As11B6Rb4 in No. 146 / ML-DFT (r2SCAN) / r2SCAN-BTE orientationally averaged lattice thermal conductivity at room temperature in the isotopically pure limit: 0.42 W/(m K)
beryllium zinc mercury selenide Be6ZnHg2Se9 in No. 2 / ML-r2SCAN+rVV10 / r2SCAN-BTE orientationally averaged lattice thermal conductivity at room temperature in the isotopically pure limit: 3.6 W/(m K)
europium hafnium oxide Eu2HfO4 in No. 64 / ML-DFT (r2SCAN) / r2SCAN-BTE orientationally averaged lattice thermal conductivity at room temperature in the isotopically pure limit: 4.0 W/(m K)
ZnNi15O16 in P-4m2, temperature: 300 / ML-DFT (r2SCAN) / r2SCAN-BTE orientationally averaged lattice thermal conductivity at room temperature in the isotopically pure limit: 37 W/(m K)